# Output of a DFT surrogate (not first-principles results)

Q: What does ML-r2SCAN give for MgIn2Sn2 intermetallic (I4/mmm, no. 139)?
A: The density is 6.11 g/cm³.

Q: What does ML-PBE0 give for ordered Mg0.125Zn0.875HfF6 (R-3, no. 148)?
A: The density is 5.23 g/cm³.

Task: estimate the ML-r2SCAN result for lanthanum silver arsenide (LaAg8As2) (C2/m, no. 12).
Answer: density 8.82 g/cm³

Task: estimate the ML-r2SCAN result for C1 Co1 I2 Sc4 (P-3m1, no. 164).
Answer: density 4.82 g/cm³